Estimated by a model fitted to DFT

Crystal & Space group & System & Theory & E$_{bind}$ for F$_{\mathrm{i}}^{0}$ + Na$_{\mathrm{i}}^{+}$ ⇌ (F$_{\mathrm{i}}$-Na$_{\mathrm{i}}$)$^{+}$ (positive means attraction) [eV] \\
\hline
wurtzite GaN & #186 & fluorine at an interstitial site next to sodium at an interstitial site (F$_{\mathrm{i}}$–Na$_{\mathrm{i}}$) & ML-hybrid DFT (HSE06) & 0.47 \\